| Formula | Symmetry | Theory | in-plane (ab) hole effective mass [m0] |
|---|---|---|---|
| trigonal Sr3CaTa2O9 | #164 | ML-r2SCAN | 2.1 |
| trigonal CeAg2P2 | #164 | ML-r2SCAN | 0.7 |
| trigonal Li3InCl6 | #163 | ML-r2SCAN+rVV10 | 5 |
| trigonal Rb3NaAl2O8 | #164 | ML-r2SCAN+U | 7 |